C₃PdZn₂ (No. 12) was studied in ML-r2SCAN, where its K_0 equals 137 GPa.

ordered Hf₀.₆Ti₀.₄Mg₃.₂Zn₄.₈ (No. 139) was studied in ML-HSE06, where its predicted band-gap energy equals 0.00 eV.